Neither calculated nor measured, every value below is a machine-learned model's estimate of what the named method would find. Some random noise has been added.

For reference, the ML-predicted DFT (r2SCAN) relaxed film-substrate work of separation for a layer of Pt (111) on a substrate of Ti-ended Ti₂AlC (0001) with nitrogen impurities at 3.5e14 cm⁻² sandwiched between them (remark: not checked against measurements) is 3.6 J/m².
Evaluating the relaxed work of separation (impurity left on the energetically preferred surface) for tungsten carbide-type TaN (10-10) covered first with 1/3 ML of oxygen and then with TiN (001) (remark: this method has passed no lab check, and failed one on pairs that react) with ML-predicted r2SCAN+rVV10 gives about 1.51 J/m².
The ML-predicted r2SCAN+rVV10 relaxed film-substrate work of separation for V (110) on Y₂O₃ (110) with an amount of oxygen equivalent to 0.92 ML trapped beneath the film (remark: this method failed a lab check: a work of adhesion's change between two substrates) is 1.5 J/m².
Our ML-predicted DFT (r2SCAN) estimate of the relaxed separation work for Ta (110) bonded to Nb₂O₅ (111) with nitrogen at a dose of 6.9e14 cm^-2 in between (remark: not checked against measurements) is about 1.3 J/m².
For a system consisting of Cu (001) on Pd₂Si (11-21) with 2.8 nitrogen atoms per square nanometre between them (remark: not checked against measurements), the ML-predicted DFT (r2SCAN) relaxed work of separation (impurity left on the energetically preferred surface) is 1.93 J/m².
Evaluating the relaxed interfacial work of separation for the Re (0001)/Mo₂N (001) stack with 5.5e14 atoms/cm² of titanium between the layers (remark: this method has passed no lab check, and failed one on pairs that react) with ML-predicted r2SCAN+rVV10 gives 3.45 J/m².
The entry for the interface between Pt (111) and AlF₃ (01-12) containing sulfur at a dose of 2.8e14 cm^-2 (remark: not checked against measurements) records the ML-predicted DFT (r2SCAN) relaxed separation work (lower of the values for leaving the impurity on the film or on the substrate) as 0.0 J/m².
Q: What is the ML-predicted DFT (r2SCAN) impurity-modified work of separation for YOF (0001) covered first with 6.7 fluorine atoms per square nanometre and then with Co (0001) (remark: not checked against measurements)? A: 0.4 J/m².
The work of separation after relaxation that ML-predicted DFT (r2SCAN) assigns to the Bi (0001)/ZrSiO₄ (101) interface after the addition of 4.1 atoms of carbon per square nanometre (remark: not checked against measurements) is about 0.5 J/m².
Property: interfacial work of separation (both surfaces relaxed, impurity retained by the one that binds it more strongly); system: the Sn (100)-on-RuB₂ (210) interface carrying a sheet density of 9.4e14 chlorine atoms per cm² (remark: not checked against measurements); ML-predicted DFT (r2SCAN) value: 0.0 J/m².
For an interface holding an amount of chlorine equivalent to 3/4 ML between Pd (001) and IrO₂ (110) (remark: not checked against measurements), the relaxed work of separation (cost per unit area of detaching the film, with the impurity on the more favourable face) expected from ML-predicted DFT (r2SCAN) is 0.8 J/m².
Q: What is the ML-predicted DFT (r2SCAN) relaxed work of adhesion for RuAl (110) on LaAlO₃ (10-14) with 11.1 atoms/nm² of hydrogen trapped beneath the film (remark: not checked against measurements)? A: about 1.46 J/m².
Using ML-predicted r2SCAN+rVV10, we find that the relaxed work of adhesion for the Sn (100)/CaF₂ (111) interface after the addition of aluminum at 7.9 atoms per nm² (remark: this method failed a lab check: a work of adhesion's change between two substrates) is 0.3 J/m².
Within the ML-predicted r2SCAN+rVV10 approximation, the relaxed separation energy per unit area for the Au (001)/bixbyite-type In₂O₃ (110) stack with 5.5e14 silicon atoms per square centimetre between the layers (remark: this method failed a lab check: a work of adhesion's change between two substrates) takes the value 1.8 J/m².
The ML-predicted r2SCAN+rVV10 data give the work of separation (relaxed, with the impurity staying on whichever surface gives the lower energy) for a film of Pt (111) on Al₂SiO₅ (101) with 12.0 zirconium atoms per square nanometre at the interface (remark: this method failed a lab check: a work of adhesion's change between two substrates) as 0.5 J/m².
